ML estimates for materials that may not exist (not calculations).

HgMgSeS (P3m1) | ML-r2SCAN+rVV10 (remark: without LO-TO splitting) | highest Γ-point phonon frequency 317 cm⁻¹